Learned estimates of DFT results for possibly hypothetical materials.

We ran ML-r²SCAN with HSE06's shift on amorphous Si46K30B24 oxide (remark: a learned potential made the glass; this method failed a lab check) and found that its estimated Tauc gap is 6.44 eV.
We ran ML-r²SCAN with HSE06's shift on Te<sub>0.35</sub>Ge<sub>0.33</sub>As<sub>0.32</sub> glass (remark: a learned potential made the glass; this method failed a lab check) and found that its estimated Tauc gap is 0.50 eV.